ZrMnAl4Se9 (#163), calculated at 300 K by ML-r2SCAN+rVV10 => isotopically pure lattice thermal conductivity 2.3 W/(m K)
a-ZrO2 with a NiRe metal gate by ML-r²SCAN (remark: a learned potential made the glass) => unrelaxed work of separation 2.3 J/m²
In0.125Ga0.875Sb/GaSb, (001) orientation, at the in-plane lattice constant of InP by ML-HSE06 + spin-orbit coupling (remark: this method failed a lab check) => hole barrier from the first layer into the second 0.1 eV
NaTbS2(10-11) surface (#166) by ML-r²SCAN => surface energy 0.7 J/m2
Sr3Pt2In (R3) by ML-r²SCAN => predicted band gap 0.0 eV
LaSeCl (Fmmm) by ML-r2SCAN and r2SCAN+rVV10 => static dielectric constant 14
amorphous Nb0.8Sn0.2O2.4 on GaN by ML-r2SCAN with hybrid band edges (remark: a learned potential made the glass; this method failed a lab check) => electron barrier 0.6 eV
amorphous silicon-arsenic-selenium-sulfur (7 at.% Si, 38 at.% As, 31 at.% Se and 24 at.% S) by an ML model of a learned potential => density 3.5 g/cm³